compound & space group & case & theory & formation energy [eV] \\
\hline
Cu1 In1 Se3 Zr1 & P2_1/m & neutral Cu-site vacancy, copper-rich environment & ML-r2SCAN+rVV10 & 0.2 \\
H2 Pd4 Sn1 & C2 & neutral Pd-site vacancy, palladium-rich environment & ML-r²SCAN & 0.8 \\
B2 La3 N3 Ni2 & I4/mmm & neutral Ni-site vacancy, nickel-rich environment & ML-r²SCAN & 1.4 \\
Au15 Ba4 Zr5 & P6/mmm & neutral Zr-site vacancy, zirconium-rich environment & ML-r²SCAN & 1.7 \\
LiMn2P5O16 & Pc & neutral O vacancy, O-rich & ML-r2SCAN+U & 2.7 \\
Cu2 La1 Sn2 & I4/mmm & neutral La-site vacancy, lanthanum-rich environment & ML-r²SCAN & 4.1 \\
Mo15S19 & P63/m & neutral S vacancy, S-rich & ML-r²SCAN & 2.6 \\
KSb(NO3)F3 & Pbca & neutral K vacancy, K-rich & ML-r²SCAN & 6.0 \\
C2 Sc1 Zr1 & P4/nmm & neutral Sc-site vacancy, scandium-rich environment & ML-r²SCAN & 5.2 \\
C11b TaNi2 & - & neutral Ni-site vacancy, nickel-rich environment & ML-LDA & 2.0 \\
P3 S4 Y8 & R-3m & neutral P-site vacancy, phosphorus-rich environment & ML-r2SCAN+rVV10 & 4.5 \\
S1 V6 & C2/c & neutral vanadium-site vacancy, vanadium-rich environment & ML-r²SCAN & 2.1 \\
Ag1 Mg5 Se4 & I4/m & neutral Se-site vacancy, selenium-rich environment & ML-r²SCAN & 3.6 \\
Ag4La2S5 & Pnna & neutral S vacancy, S-rich & ML-r²SCAN & 2.1 \\
B10 Mo10 Si15 Te8 W12 & Ibam & neutral W-site vacancy, tungsten-rich environment & ML-r²SCAN & 3.1 \\
B2 Ba1 Se4 & Cc & neutral B-site vacancy, boron-rich environment & ML-r²SCAN & 1.9 \\
As1 Pd2 Sc5 & I4/mcm & neutral Sc-site vacancy, scandium-rich environment & ML-r²SCAN & 1.4 \\
Co1 O6 Si2 Zn1 & C2/c & neutral Co-site vacancy, cobalt-rich environment & ML-r2SCAN+U & 4.6 \\
HfWN2 & P-6m2 & neutral N vacancy, N-rich & ML-r²SCAN & 2.3 \\
Gd3B2As5O20 & C2/c & neutral As vacancy, As-rich & ML-r²SCAN & 8.3 \\
rubidium neodymium tetraphosphate (RbNdP4O12) & C2/c & neutral Nd-site vacancy, neodymium-rich environment & ML-r²SCAN & 16.5 \\
ScMg4Zn7 & P3m1 & neutral Zn vacancy, Zn-rich & ML-r²SCAN & 0.6 \\
Hf1 In9 Mg9 Mn1 & Cmcm & neutral In-site vacancy, indium-rich environment & ML-r²SCAN & 0.6 \\
O3 Pd1 Ra2 & Immm & neutral O-site vacancy, oxygen-rich environment & ML-r²SCAN & 2.7 \\